Machine-learning estimates, not calculations

## 4H-SiC (space group P63mc), O–Be complex (O_Si–Be_i)
ML-HSE results
binding energy (positive if they attract) (O_Si(0) + Be_i(+2) → O_Si–Be_i(+2)): 2.24 eV

## zinc-blende ZnTe, Sc–Y complex (Sc_Zn–Y_Zn)
estimated HSE results
binding energy (positive if they attract) (Fermi level at the valence band's top): -0.15 eV

## C (space group Fd-3m), vacancy-assisted diffusion of substitutional Ag on C sites, diamond-cubic, charge state 0
ML-estimated r²SCAN results
migration barrier: 8.63 eV

## ZnO (space group P63mc), interstitial In (In_i) diffusion, wurtzite, charge state +1
surrogate r²SCAN results
migration barrier: 0.92 eV

## wurtzite GaN (space group P63mc), Nb on Ga's site next to P on N's site
estimated HSE results
binding energy (positive if they attract) (Nb_Ga(+1) + P_N(0) → Nb_Ga–P_N(+1)): 0.24 eV

## HfO2 (space group Pca21), Cd on Hf's site next to interstitial Fe
ML-estimated HSE results
remark: shallow levels aren't counted
transition level below conduction band (+3/+2): 5.72 eV

## ordered Hf0.5Zr0.5O2 (space group Pc), Si–O complex (Si_O–O_i), ordered alloy phase
ML-HSE results
remark: shallow levels aren't counted
transition level above valence band (0/-2): 3.6 eV

## wurtzite AlN (space group P63mc), Lu–Li complex (Lu_Al–Li_i)
estimated HSE results
remark: shallow levels aren't counted
transition level above valence band (+1/-1): 5.2 eV

## diamond cubic Si, Ag–Sn complex (Ag_Si–Sn_Si)
ML-estimated HSE results
binding energy (positive if they attract) (Ag_Si(+1) + Sn_Si(0) → Ag_Si–Sn_Si(+1)): 0.34 eV

## rhombohedral LaAlO3 (space group R-3c), C on La's site next to C on O's site
surrogate HSE results
binding energy (positive if they attract) (C_La(+1) + C_O(-2) → C_La–C_O(-1)): 3.33 eV

## α-quartz GeO2 (space group P3121), Te at the O position next to an interstitial vanadium atom
ML-predicted HSE results
binding energy (positive if they attract) (Te_O(+2) + vanadium_i(+2) → Te_O–vanadium_i(+4)): -1.17 eV

## CaF2 (space group Fm-3m), Cd–Cu complex (Cd_Ca–Cu_i)
estimated HSE results
remark: shallow levels aren't counted
transition level above valence band (+1/-1): 7.47 eV

## α-quartz SiO2, Cd–Na complex (Cd_Si–Na_Si)
ML-predicted HSE results
binding energy (positive if they attract) (Fermi level at the conduction band's bottom): -2.57 eV

## WSe2 (space group P63/mmc), Pd migration by the interstitial mechanism, bulk 2H, charge +2
surrogate r²SCAN results
migration barrier: 1.19 eV

## β-Ga2O3 (space group C2/m), B on Ga's site next to Zn on Ga's site
ML-predicted HSE results
binding energy (positive if they attract) (B_Ga(0) + Zn_Ga(+1) → B_Ga–Zn_Ga(+1)): 0.54 eV

## anatase TiO2 (space group I41/amd), Ga–Si complex (Ga_Ti–Si_Ti)
estimated HSE results
binding energy (positive if they attract) (Ga_Ti(0) + Si_Ti(+1) → Ga_Ti–Si_Ti(+1)): 0.48 eV

## zinc-blende GaP, C–H complex (C_Ga–H_i)
ML-HSE results
remark: shallow levels aren't counted
transition level below conduction band (+2/0): 1.67 eV

## zinc-blende GaAs (space group F-43m), P–Cu complex (P_Ga–Cu_i)
ML-estimated HSE results
remark: shallow levels aren't counted
transition level above valence band (+1/-1): 1.31 eV

## beta-Si3N4 (space group P63/m), Nb on Si's site next to interstitial H
ML-estimated HSE results
binding energy (positive if they attract) (Fermi level at the valence band's top): -0.48 eV

## diamond-cubic Ge, Sn–Co complex (Sn_Ge–Co_i)
ML-predicted HSE results
binding energy (positive if they attract) (Sn_Ge(0) + Co_i(+1) → Sn_Ge–Co_i(+1)): -0.02 eV

## rutile SnO2 (space group P42/mnm), interstitial Li next to interstitial Li
ML-HSE results
binding energy (positive if they attract) (Fermi level at the conduction band's bottom): -0.16 eV

## hexagonal La2O3 (space group P-3m1), Ga–Li complex (Ga_La–Li_i)
ML-estimated HSE results
binding energy (positive if they attract) (Ga_La(+1) + Li_i(+1) → Ga_La–Li_i(+2)): 0.42 eV

## AlAs (space group F-43m), Sb migration by the interstitial mechanism, zinc-blende, charge +1
ML-r²SCAN results
migration barrier: 0.99 eV

## corundum (Al2O3), N–S complex (N_O–S_O)
ML-HSE results
binding energy (positive if they attract) (between neutral defects): 0.42 eV

## zinc-blende InP (space group F-43m), Ge on In's site next to S on P's site
ML-predicted HSE results
remark: shallow levels aren't counted
transition level above valence band (+2/0): 1.19 eV

## c-In2O3, Ca–Ge complex (Ca_In–Ge_In)
ML-estimated HSE results
binding energy (positive if they attract) (Ca_In(0) + Ge_In(+1) → Ca_In–Ge_In(+1)): 0.4 eV

## ZnGaInO4 (space group P2/m), Si–vacancy complex (Si_In–Vac_In), ordered alloy phase
ML-predicted HSE results
remark: shallow levels aren't counted
transition level above valence band (+1/-1): 1.12 eV

## HfSiO4 (space group I41/amd), Ti migration by the interstitial mechanism, zircon-type, charge +3
ML-r²SCAN results
migration barrier: 0.59 eV

## ZrSiO4 (space group I41/amd), interstitial Ge (Ge_i) diffusion, zircon-type, charge state +2
surrogate HSE results
migration barrier: 0.63 eV

## monoclinic ZrO2, As–Sc complex (As_Zr–Sc_Zr)
surrogate HSE results
binding energy (positive if they attract) (As_Zr(-1) + Sc_Zr(-1) → As_Zr–Sc_Zr(-2)): -0.02 eV